orthorhombic CsGaSb4 [Pnma], Va_Sb by ML-r²SCAN+rVV10 with HSE06 band edges (remark: further charges may be stable) → (+/0) thermodynamic transition level above the valence band edge 0.1 eV
Mg15PbSn16P32 [I-4], Ni on Mg's site by ML-DD-RSH-CAM (remark: further charges may be stable) → (+/0) thermodynamic transition level above the valence band edge 0.3 eV
Mo3S2Se4 [P-6m2], Mo vacancy by ML-r²SCAN+rVV10 with HSE06 band edges (remark: further charges may be stable) → (+/0) thermodynamic transition level above the valence band edge 0.2 eV
orthorhombic Mg2InSbN4 [Pmn21], Cr_In by ML-DFT-HSE06 (remark: further charges may be stable) → (+/0) thermodynamic transition level above the valence band edge 1.6 eV
monoclinic LaCuSnS3 [P21/m], La_S by ML-DFT-HSE06 (remark: further charges may be stable) → (+/0) thermodynamic transition level above the valence band edge 1.2 eV
tetragonal Ca4Sb2O [I4/mmm], Cl_O by ML-DD-RSH-CAM (remark: further charges may be stable) → (+/0) thermodynamic transition level above the valence band edge 1.7 eV
orthorhombic MgBeP4O12 [C2221], O_i by ML-r²SCAN with HSE06 band edges (remark: further charges may be stable) → (+/0) thermodynamic transition level above the valence band edge 1.7 eV
HgInPS [R3m], P vacancy by ML-DFT-HSE06 (remark: further charges may be stable) → (+/0) thermodynamic transition level above the valence band edge 0.8 eV
orthorhombic SnO2 [Pbcn], N_O by ML-r²SCAN with HSE06 band edges (remark: further charges may be stable) → (+/0) thermodynamic transition level above the valence band edge 1.3 eV
tetragonal AgGaGeO4 [I-4], Ga_Ge by ML-DFT-HSE06 (remark: further charges may be stable) → (+/0) thermodynamic transition level above the valence band edge 0.0 eV
trigonal ordered Mg0.5Zn0.5O [P3m1], H_i by ML-DFT-HSE06 (remark: further charges may be stable) → (+/0) thermodynamic transition level above the valence band edge 3.4 eV
MgBeSn2As4 [I-4], Si on Sn's site by ML-r²SCAN+rVV10 with HSE06 band edges (remark: further charges may be stable) → (+/0) thermodynamic transition level above the valence band edge 0.0 eV
orthorhombic NaP [P212121], S_P by ML-DFT-HSE06 (remark: further charges may be stable) → (+/0) thermodynamic transition level above the valence band edge 0.7 eV
monoclinic Ca2Bi2O5 [P21/m], Ca_Bi by ML-r²SCAN with HSE06 band edges (remark: further charges may be stable) → (+/0) thermodynamic transition level above the valence band edge 0.7 eV
cubic KCdF3 [Pm-3m], F_i by ML-DFT-HSE06 (remark: further charges may be stable) → (+/0) thermodynamic transition level above the valence band edge 0.1 eV
orthorhombic ZrSe3 [Cmcm], Sb_Se by ML-r²SCAN+rVV10 with HSE06 band edges (remark: further charges may be stable) → (+/0) thermodynamic transition level above the valence band edge 0.3 eV
tetragonal CaSeO4 [I41/a], H_i by ML-DFT-HSE06 (remark: further charges may be stable) → (+/0) thermodynamic transition level above the valence band edge 3.4 eV
rhombohedral SrTiO3 [R3m], Nb_Ti by ML-DD-RSH-CAM (remark: further charges may be stable) → (+/0) thermodynamic transition level above the valence band edge 4.0 eV
monoclinic Ag2CdGeTe3Se [Cm], H_i by ML-DFT-HSE06 (remark: further charges may be stable) → (+/0) thermodynamic transition level above the valence band edge 0.6 eV
cubic Sc3In5O12 [Ia-3d], Sc_In by ML-DD-RSH-CAM (remark: further charges may be stable) → (+/0) thermodynamic transition level above the valence band edge 1.3 eV
Cd4Se3S [Pmn21], Zr on Cd's site by ML-r²SCAN+rVV10 with HSE06 band edges (remark: further charges may be stable) → (+/0) thermodynamic transition level above the valence band edge 1.7 eV
In3AsP2 [Cc], interstitial H by ML-r²SCAN+rVV10 with HSE06 band edges (remark: further charges may be stable) → (+/0) thermodynamic transition level above the valence band edge 1.1 eV
triclinic ZnGa3ON3 [P1], Hf_Zn by ML-DFT-HSE06 (remark: further charges may be stable) → (+/0) thermodynamic transition level above the valence band edge 2.6 eV
monoclinic BSb [Cm], H_i by ML-r²SCAN with HSE06 band edges (remark: further charges may be stable) → (+/0) thermodynamic transition level above the valence band edge 0.3 eV